{"formula": "Cs2Mg2BiSb", "sg": "P4mm", "xc": "ML-r2SCAN shifted to the HSE06 gap + SOC", "optical absorption edge at 1 μm⁻¹ (direct transitions only) [eV]": 1.19}
{"formula": "Ba2 Co1 Np2 O12 Te2", "sg": "No. 156", "xc": "ML-r2SCAN+U shifted to the HSE06 gap", "optical absorption edge at 1 μm⁻¹ (direct transitions only) [eV]": 3.38}
{"formula": "C12H17F3N2La", "sg": "No. 2", "xc": "ML-r2SCAN+rVV10 shifted to the HSE06 gap", "optical absorption edge at 1 μm⁻¹ (direct transitions only) [eV]": 4.27}
{"formula": "Ac3Mg2Sb5O14", "sg": "I-43m", "xc": "ML-r2SCAN shifted to the HSE06 gap", "optical absorption edge at 1 μm⁻¹ (direct transitions only) [eV]": 3.97}
{"formula": "Y2Ni2O5", "sg": "P21", "xc": "ML-r2SCAN+U shifted to the HSE06 gap", "optical absorption edge at 1 μm⁻¹ (direct transitions only) [eV]": 3.79}
{"formula": "Fe1 Li1 O14 P4 Ta1", "sg": "No. 1", "xc": "ML-r2SCAN+U shifted to the HSE06 gap", "optical absorption edge at 1 μm⁻¹ (direct transitions only) [eV]": 2.99}
{"formula": "BaCaTa2O7", "sg": "Pnma", "xc": "ML-r2SCAN shifted to the HSE06 gap", "optical absorption edge at 1 μm⁻¹ (direct transitions only) [eV]": 4.74}
{"formula": "Br4 Li2 Zn1", "sg": "No. 62", "xc": "ML-r2SCAN shifted to the HSE06 gap + SOC", "optical absorption edge at 1 μm⁻¹ (direct transitions only) [eV]": 5.00}
{"formula": "FrK2Ra2H7", "sg": "P-1", "xc": "ML-r2SCAN shifted to the HSE06 gap", "optical absorption edge at 1 μm⁻¹ (direct transitions only) [eV]": 3.58}
{"formula": "CaNpF8", "sg": "P4/nmm", "xc": "ML-r2SCAN shifted to the HSE06 gap + SOC", "optical absorption edge at 1 μm⁻¹ (direct transitions only) [eV]": 3.17}
{"formula": "Al1 Bi2 Ga1 O6", "sg": "No. 14", "xc": "ML-r2SCAN shifted to the HSE06 gap", "optical absorption edge at 1 μm⁻¹ (direct transitions only) [eV]": 3.98}
{"formula": "Cs1 O4 P1 Pb1", "sg": "No. 11", "xc": "ML-r2SCAN shifted to the HSE06 gap", "optical absorption edge at 1 μm⁻¹ (direct transitions only) [eV]": 5.21}
{"formula": "Sc5In5Cu6Rh4S20", "sg": "P21", "xc": "ML-r2SCAN+rVV10 shifted to the HSE06 gap", "optical absorption edge at 1 μm⁻¹ (direct transitions only) [eV]": 1.48}
{"formula": "Ag1 Pm1 Te2", "sg": "No. 113", "xc": "ML-r2SCAN+rVV10 shifted to the HSE06 gap", "optical absorption edge at 1 μm⁻¹ (direct transitions only) [eV]": 1.86}
{"formula": "Ca1 F9 In1 Pt1", "sg": "No. 14", "xc": "ML-r2SCAN shifted to the HSE06 gap", "optical absorption edge at 1 μm⁻¹ (direct transitions only) [eV]": 5.03}
{"formula": "Mn1 O8 P2 W1", "sg": "No. 160", "xc": "ML-r2SCAN+U shifted to the HSE06 gap", "optical absorption edge at 1 μm⁻¹ (direct transitions only) [eV]": 2.06}